Neural-network predictions for materials that may not exist

formula	symmetry	functional	vibrational frequency with the highest IR intensity [cm^-1]
SrCd$_2$In$_6$O$_{12}$	P2$_1$/c	ML-r2SCAN	306